| Crystal | Space group | System | Method | Remark | Result |
|---|---|---|---|---|---|
| amorphous Si78Na17Zn5 oxide | - | - | ML-r²SCAN with HSE06's shift | a learned potential made the glass; this method failed a lab check | estimated Tauc gap 6.07 eV |
| Zn$_{2}$Pt$_{3}$Cu | #47 | - | ML-r2SCAN | - | bulk modulus 201 GPa |
| NaCl | F-43m | - | ML-r²SCAN+rVV10 | - | shear modulus 4.77 GPa |
| InSb$_{0.6875}$As$_{0.3125}$/Ga$_{0.4375}$Al$_{0.5625}$Sb heterostructure, pseudomorphic on InAs(001) | - | - | ML-HSE06+SOC | this method failed a lab check | hole barrier from the first layer into the second 0.31 eV |
| BaMg$_{16}$Ca$_{15}$Te$_{32}$ | #5 | - | ML-HSEsol | - | estimated band gap 2.70 eV |
| GaP | P63mc | Ta on Ga's site | an ML model of the study of a defect (r²SCAN, against HSE06's band edges) | further charges may be stable | defect's formation energy in mid-gap, under the growth that favours it 3.20 eV |
| CaCoF$_{4}$ | #140 | - | ML-r²SCAN+U and HSE06 | - | static dielectric constant 8.2 |
| AgGaS2 | I-42d | Mg on Ga's site | ML-r²SCAN with HSE06 band edges | further charges may be stable | transition level above valence band (0/-1) 0.14 eV |
| amorphous C$_{68}$Ti$_{32}$ (2.680 g/cm3) | - | - | ML-r2SCAN | a learned potential made the glass | static dielectric constant 18.7 |
| R-3m SrCN$_{2}$(01-12)/R-3c Al$_{2}$O$_{3}$(0001) stack | - | - | ML-r²SCAN+rVV10 with HSE06 band edges | - | valence offset (film less substrate) 2.02 eV |
| Ir$_{7}$Zn$_{5}$Ru$_{3}$ | #51 | - | ML-r2SCAN | - | formation energy -0.11 eV/atom |
| Li$_{3}$Lu$_{2}$Ta$_{3}$Ti$_{5}$O$_{25}$ | #161 | for T = 300 K | ML-r2SCAN | - | isotopically pure lattice thermal conductivity 2.06 W/(m K) |
| HfPd$_{3}$In$_{2}$ | #65 | - | ML-r2SCAN | - | shear modulus 44.2 GPa |
| WSiO$_{5}$ | #85 | - | ML-r²SCAN+U | without LO-TO splitting | highest zone-center phonon frequency 1114 cm-1 |
| amorphous Ge43As19Se38 | - | - | ML-r²SCAN with HSE06's shift | a learned potential made the glass; this method failed a lab check | estimated Tauc gap 0.76 eV |
| Y$_{5}$N$_{3}$ | #129 | - | ML-PBEsol | - | phonon-limited resistivity at 300 K 35.9 μΩ cm |
| film of P6$_{3}$/mmc V$_{2}$AlC(0001) on Pmn2$_{1}$ Ag$_{3}$PS$_{4}$(010) | - | - | ML-r²SCAN+rVV10 with HSE06 band edges | this method failed a lab check | electron barrier 1.39 eV |
| MoSi2 on ZnO(0001) | - | - | ML-r²SCAN with HSE06 band edges | this method failed a lab check | electron barrier -0.60 eV |
| Ag2HgSiS4 | I-42m | V on Si's site | ML-HSE06 | further charges may be stable | transition level above valence band (+1/0) 0.37 eV |
| amorphous Si$_{0.89}$Lu$_{0.07}$Al$_{0.04}$O$_{1.945}$ | - | - | ML-r²SCAN+rVV10 | a learned potential made the glass | density 2.62 g/cm³ |
| CuBSe$_{2}$ | #33 | $\mathrm{Se_{B}}$ center | ML-HSE06 | further charges may be stable | transition level above valence band (+1/0) 0.34 eV |
| Bi$_{3}$InO$_{6}$ (0 1 0) | #36 | from the bulk band edges | ML-r2SCAN | - | ionization energy 6.10 eV |
| BaCaI$_{4}$ | #2 | - | ML-r2SCAN | - | bulk modulus 17.0 GPa |
| H$_{5}$NiO$_{4}$ | #8 | - | ML-r²SCAN+U | - | shear modulus 22.5 GPa |